Estimated by a model fitted to DFT

crystal  space group  system  theory  remark  result
ZnO  P63mc  La_Zn + V_Zn complex, q = -1, wurtzite  ML-estimated r2SCAN  -  migration barrier 1.57 eV
beta-Si3N4  -  V_N defect adjacent to an extra O atom between lattice sites  ML-estimated HSE06  -  binding energy (Fermi level at mid-gap) 4.08 eV
BeO  P63mc  F migration by the vacancy mechanism, wurtzite, on O's site, paired with a vacancy of O, charge +3  ML-predicted r2SCAN  -  migration barrier 2.03 eV
monoclinic ZrO2  -  Nb on the Zr sublattice adjacent to Cl at a site normally held by O  ML-HSE06  -  association energy for Cl_O(+1) + Nb_Zr(-1) → Cl_O–Nb_Zr(0) 0.64 eV
Sc2O3  Ia-3  yttrium migration by the interstitial mechanism, bixbyite, charge +3  ML-estimated r2SCAN  -  migration enthalpy 2.15 eV
α-quartz SiO2  -  extra, interstitial chromium atom paired with an extra, interstitial sodium atom  ML-estimated HSE06  shallow levels aren't counted  thermodynamic charge transition level (+1/0) from the valence band 5.82 eV
wurtzite AlN  -  C-on-Al substitution and the Cl-on-N substitution on neighbouring sites  ML-predicted HSE06  shallow levels aren't counted  transition level for +2/+1 relative to the VBM 2.57 eV
ZnTe  F-43m  C on Te's site next to Ti on Zn's site  surrogate HSE06  -  neutral-state association energy 2.21 eV
alpha-Al2O3  R-3c  substitutional Zr on the Al site immediately neighbouring one P atom in place of a host O atom  ML-estimated HSE06  -  binding energy at E_F = the valence band's top -1.56 eV
monoclinic HfO2  -  Ca on Hf's site next to K on Hf's site  estimated HSE06  -  complex binding energy with E_F at the host's own trapped hole's level 1.47 eV
rhombohedral LiTaO3  -  W_i^+3  estimated r2SCAN  -  activation energy for migration 2.68 eV
molybdenite (MoS2)  P63/mmc  substitutional Al on the Mo site and S on the Mo sublattice on neighbouring sites  estimated HSE06  shallow levels aren't counted  position of the -2/-3 level above the VBM 1.1 eV
tetragonal GeO2  -  niobium substituting for germanium next to the germanium vacancy  surrogate HSE06  -  fixed-charge binding energy (q = -3) 2.59 eV
C  Fd-3m  Bi at a site normally held by C paired with the Te-on-C substitution at nearest-neighbour distance  ML-HSE06  shallow levels aren't counted  energy of the 0/-1 transition above the valence band top 4.36 eV
zinc-blende SiC  -  B_Si-P_C pair  ML-HSE06  shallow levels aren't counted  thermodynamic charge transition level (+1/0) from the valence band 0.05 eV
wurtzite GaN  -  nearest-neighbour pair of As substituting for N and a single K interstitial  ML-HSE06  -  binding energy (positive if they attract) (As_N(+1) + K_i(+1) → As_N–K_i(+2)) -0.16 eV
h-BN  -  nearest-neighbor pair of an extra, interstitial Ni atom and Sr on the B site  estimated HSE06  -  charge-neutral pair binding energy 3.22 eV
Ge  -  interstitial vanadium atom paired with a Bi substitutional  ML-estimated DFT-HSE06  shallow levels aren't counted  transition level above valence band (+1/0) 0.59 eV
CdTe  F-43m  W migration by the vacancy mechanism, zinc-blende, on Cd's site, paired with a vacancy of Cd, charge +2  ML-r2SCAN  -  diffusion barrier 1.83 eV
c-Si  -  Ag_Si-Sb_Si pair  ML-estimated HSE06  -  neutral-state association energy 1.12 eV
rutile SnO2  -  Be_Sn-C_i pair  surrogate HSE06  -  equilibrium binding energy at the conduction band's bottom 3.27 eV
cubic BAs  F-43m  F_As-O_As pair  surrogate HSE06  -  binding energy (positive if they attract) (between neutral defects) 1.13 eV
In0.5Ga0.5As, with In and Ga in alternate (001) planes (the real alloy is mostly random)  -  nearest-neighbour pair of a vacancy left by a missing In atom and Ta at a site normally held by In  ML-HSE06  -  binding energy (attraction positive) for Ta_In(+1) + v_In(-1) → Ta_In–v_In(0) 1.08 eV
HfZrO4  Pc  complex of substitutional Ge on the Hf site and the C_O substitutional defect at nearest-neighbour separation, an ordered alloy  ML-predicted HSE06  -  complex binding energy, C_O(+4) + Ge_Hf(0) → C_O–Ge_Hf(+4) 2.24 eV